| formula | symmetry | case | functional | remark | transition level ε(0/-1) measured from the VBM [eV] |
|---|---|---|---|---|---|
| Ba6SnSe3OF8 | F222 | Se vacancy defect | ML-DD-RSH-CAM | further charges may be stable | 3.8 |